Surrogate-model predictions

Q: What does ML-predicted r2SCAN give for Mo_C bound to a nearest-neighbour C vacancy [0] in SiC in P63mc (4H)?
A: The rate-limiting migration barrier is 4.8 eV.